Rough figures, taken from calculations and perturbed at random

At the approximate DFT-HSE06 level, a pair made of a germanium dopant on a lanthanum site and a nitrogen dopant on an oxygen site (Ge(La)–N(O)) in hexagonal lanthana in #164 (remark: Ge_La–N_O(+5) may not be converged; N_O(+4) may not be converged) shows a binding energy (positive if they attract) (Ge_La(+1) + N_O(+4) → Ge_La–N_O(+5)) of 0.49 eV.

At the approximate DFT-HSE06 level, C on O's site next to N on O's site in monoclinic HfO2 in P21/c (remark: a level of C_O–N_O may be missing) shows a binding energy (positive if they attract) (C_O(-2) + N_O(-1) → C_O–N_O(-3)) of -0.86 eV.

At the approximate DFT-HSE06 level, a pair made of a lanthanum dopant on a zirconium site and a vacancy on the oxygen sublattice (La(Zr)–V(O)) in monoclinic zirconium dioxide shows a binding energy (positive if they attract) (between neutral defects) of 4.28 eV.

At the approximate DFT-HSE06 level, B on C's site next to Sc on Si's site in 4H-SiC in P63mc (remark: B_C–Sc_Si(+3) can rearrange into a lower defect; B_C–Sc_Si(+3) has rearranged away from the named sites; B_C–Sc_Si can rearrange into a lower defect) shows a binding energy (positive if they attract) (B_C(+1) + Sc_Si(0) + 2 h⁺ → B_C–Sc_Si(+3)) of 2.09 eV.